A fitted model's guesses for materials that may not exist (not simulated directly).

CoSr₂S in Pmmm by ML-r²SCAN+rVV10 -> reflectance at 550 nm 30.8 %
Ga₁₇Mn₇Zr₆Si₃ in P4/mmm by ML-DFT (r2SCAN) -> reflectance at 550 nm 53.4 %
Nb6Al2Ge5Pd31 in P-4m2 by ML-DFT (r2SCAN) -> reflectance at 550 nm 59.5 %
AlCo₂Si in P2₁/m by ML-DFT (r2SCAN) -> reflectance at 550 nm 43.1 %
UIr4Hf6 in Pm by ML-DFT (r2SCAN) -> reflectance at 550 nm 50.0 %
AlAuCu₂ in I4/mmm by ML-DFT (r2SCAN) -> reflectance at 550 nm 58.5 %
Y2NiZn3 in Pmm2 by ML-DFT (r2SCAN) -> reflectance at 550 nm 62.0 %
Pt₁₄ZnAl₃Ba₆ in Pm by ML-DFT (r2SCAN) -> reflectance at 550 nm 49.6 %
Ru₂PtTe₆ in P3̄1m by ML-r²SCAN+rVV10 -> reflectance at 550 nm 50.6 %
Ga₂RhRuSc in I4̄m2 by ML-DFT (r2SCAN) -> reflectance at 550 nm 52.3 %
Rh₂YGe in P4/mmm by ML-DFT (r2SCAN) -> reflectance at 550 nm 51.7 %
TiNbAs in Pnma by ML-DFT (r2SCAN) -> reflectance at 550 nm 54.4 %
Au₄Pd₄Mg in I4/mmm by ML-DFT (r2SCAN) -> reflectance at 550 nm 57.6 %
Zn₄CuPt₅ in P4/mmm by ML-DFT (r2SCAN) -> reflectance at 550 nm 56.3 %
Au₅ReCoTa₄ in R3̄m by ML-DFT (r2SCAN) -> reflectance at 550 nm 54.6 %
Pt₃Pd₄Mo in Pmmn by ML-DFT (r2SCAN) -> reflectance at 550 nm 72.9 %